Compound, Case, Functional, Lattice component of thermal diffusivity [mm²/s]
orthorhombic lanthanum rhodium oxide, at 300 K, ML-r²SCAN, 2.32